Approximate values from a learned model for real and hypothetical materials

ML-G0W0 with spin-orbit coupling run on LiO3SnTl (#69) finished: estimated band gap = 3.05 eV
ML-HSE06 hybrid DFT run on CrCd2S4N4O8 (Fmm2) finished: estimated band gap = 3.05 eV